Estimates for ideal, clean interfaces

cubic Laves phase YRh2(111) on a Cu3Au-type VIr3(100) substrate by estimated r2SCAN+rVV10 -> ideal work of separation (W_sep) 4.46 J/m2
P-6m2 MoC(10-10) on Fm-3m DyH2(110) by estimated r2SCAN+rVV10 -> ideal work of separation (W_sep) 2.51 J/m2
tetragonal PtS(100) on a rhombohedral RbLuS2(0001) substrate by estimated r2SCAN+rVV10 -> ideal work of separation (W_sep) 0.67 J/m2
rhombohedral Ti8C5(0001) on a hexagonal K3Bi(0001) substrate by estimated r2SCAN+rVV10 (remark: this method failed a lab check: work of separation) -> ideal work of separation (W_sep) 0.8 J/m2
CsCl-type YAg(110) on a tetragonal Nb5Ge3(211) substrate by estimated r2SCAN+rVV10 -> ideal work of separation (W_sep) 2.58 J/m2
stannite-type Cu2CdSnTe4(001) on a hexagonal BaAgP(10-10) substrate by estimated r2SCAN+rVV10 -> ideal work of separation (W_sep) 0.83 J/m2
VN(001) covered by Mg(0001) by estimated r2SCAN+rVV10 (remark: this method has passed no lab check, and failed one on pairs that react) -> separation work 1.5 J/m2
cubic Cu3Au(100) on a tetragonal InGaAs2(001) [zincblende (100)] substrate by estimated r2SCAN+rVV10 (remark: this method failed a lab check: work of separation) -> ideal work of separation (W_sep) 1.88 J/m2
cubic Rb2O(111) on a hexagonal GaS(0001) substrate by estimated r2SCAN+rVV10 -> ideal work of separation (W_sep) 0.33 J/m2
MoN(10−10) covered by Al(001) by estimated r2SCAN+rVV10 (remark: this method has passed no lab check, and failed one on pairs that react) -> separation work 2.36 J/m2
orthorhombic ZrGe2(010) on a L12 Ni3Si(100) substrate by estimated r2SCAN+rVV10 -> ideal work of separation (W_sep) 4.34 J/m2
β-DyH2(111) on a cubic ErSb(100) substrate by estimated r2SCAN+rVV10 -> ideal work of separation (W_sep) 1.34 J/m2
Fm-3m TiN(100) on Fm-3m Au(111) by estimated r2SCAN+rVV10 -> ideal work of separation (W_sep) 1.56 J/m2
Fm-3m NbN(100) on I-42m Ag2BaGeS4(001) by estimated r2SCAN+rVV10 (remark: this method failed a lab check: work of separation) -> ideal work of separation (W_sep) 0.98 J/m2
cubic TiC(100) on a hexagonal MnBi(10-10) substrate by estimated r2SCAN+rVV10 -> ideal work of separation (W_sep) 1.17 J/m2
monoclinic Zn3Mo2O9(001) on a tetragonal TeO2(110) substrate by estimated r2SCAN+rVV10 -> ideal work of separation (W_sep) 0.93 J/m2